Calculated results with some random noise added

| crystal | symmetry | case | functional | remark | result |
|---|---|---|---|---|---|
| wurtzite GaN | #186 | In-Zn pair ($\mathrm{In_{Ga}}$–$\mathrm{Zn_{Ga}}$) | approximate HSE06 hybrid DFT | - | binding energy of the complex (positive = bound) for $\mathrm{In_{Ga}}^{×}$ + $\mathrm{Zn_{Ga}}$′ → ($\mathrm{In_{Ga}}$–$\mathrm{Zn_{Ga}}$)′ -0.14 eV |
| 4H-SiC | - | Be-Ge pair ($\mathrm{Be_{Si}}$–$\mathrm{Ge_{Si}}$) | approximate HSE06 hybrid DFT | Be_Si–Ge_Si(+1) may not be converged; at or just beyond a band edge in HSE06 | (0/+) donor level above the valence band -0.52 eV |
| wurtzite ZnO | P63mc | F on O's site next to Si on Zn's site | approximate HSE06 hybrid DFT | - | binding energy of the complex (positive = bound) for $\mathrm{F_{O}}^{•}$ + $\mathrm{Si_{Zn}}^{••}$ → ($\mathrm{F_{O}}$–$\mathrm{Si_{Zn}}$)$^{•••}$ -1.72 eV |
| Ge-I | - | B-vacancy pair ($\mathrm{B_{Ge}}$–$\mathrm{V_{Ge}}$) | approximate HSE06 hybrid DFT | - | binding energy of the complex (positive = bound) for $\mathrm{B_{Ge}}$′ + $\mathrm{V_{Ge}}$′ → ($\mathrm{B_{Ge}}$–$\mathrm{V_{Ge}}$)′′ 0.03 eV |
| monoclinic HfO$_2$ | - | Ca-In pair ($\mathrm{Ca_{Hf}}$–$\mathrm{In_{Hf}}$) | approximate HSE06 hybrid DFT | the host may rearrange around Ca_Hf–In_Hf(-1) | (3-/-) transition level above the valence band 1.7 eV |
| corundum (Al$_2$O$_3$) | - | Ga-Hf pair ($\mathrm{Ga_{Al}}$–$\mathrm{Hf_{Al}}$) | approximate HSE06 hybrid DFT | - | binding energy of the complex (positive = bound) for neutral pair from neutral constituents 0.21 eV |
| bulk 2H-WSe$_2$ | - | diffusion of interstitial K, q = +1 | approximate HSE06 hybrid DFT | r2SCAN's barrier changed by -0.31 eV from the smaller supercell to the larger, so it may not be converged in the cell's size | migration barrier within the (0 0 1) plane 1.84 eV |
| diamond cubic Si | Fd-3m | P on Si's site next to Zn on Si's site | approximate HSE06 hybrid DFT | - | binding energy of the complex (positive = bound) for neutral pair from neutral constituents 2.19 eV |
| HfZrO4 | Pc | La on Hf's site next to Ti on Hf's site, an ordered alloy | approximate HSE06 hybrid DFT | - | binding energy of the complex (positive = bound) for $\mathrm{La_{Hf}}$′ + $\mathrm{Ti_{Hf}}$′′ → ($\mathrm{La_{Hf}}$–$\mathrm{Ti_{Hf}}$)′′′ -0.1 eV |
| beta-Si$_3$N$_4$ | - | C-O pair ($\mathrm{C_{N}}$–$\mathrm{O_{i}}$) | approximate HSE06 hybrid DFT | - | binding energy of the complex (positive = bound) for $\mathrm{C_{N}}^{•}$ + $\mathrm{O_{i}}^{×}$ → ($\mathrm{C_{N}}$–$\mathrm{O_{i}}$)$^{•}$ 1.86 eV |
| bixbyite In$_2$O$_3$ | - | In-vacancy-assisted migration of In-site Fe, q = -3, unpaired electrons: 5 | approximate r2SCAN meta-GGA | - | three-dimensional migration energy 2.15 eV |
| MgO | Fm-3m | N on O's site next to a vacancy of Mg | approximate HSE06 hybrid DFT | N_O–v_Mg can rearrange into a lower defect | (-/+) transition level above the valence band 2.27 eV |
| α-quartz SiO$_2$ | #154 | As-Sn pair ($\mathrm{As_{Si}}$–$\mathrm{Sn_{Si}}$) | approximate HSE06 hybrid DFT | - | binding energy of the complex (positive = bound) for $\mathrm{As_{Si}}^{•}$ + $\mathrm{Sn_{Si}}^{×}$ → ($\mathrm{As_{Si}}$–$\mathrm{Sn_{Si}}$)$^{•}$ -0.07 eV |
| fluorite-type CaF$_2$ | - | diffusion of interstitial Ga, q = +1 | approximate HSE06 hybrid DFT | - | three-dimensional migration energy 1.69 eV |
| bixbyite Sc$_2$O$_3$ | - | diffusion of interstitial H, q = -1 | approximate r2SCAN meta-GGA | - | three-dimensional migration energy 1.22 eV |
| zircon-type HfSiO$_4$ | - | diffusion of interstitial N, q = +3 | approximate HSE06 hybrid DFT | - | three-dimensional migration energy 2.14 eV |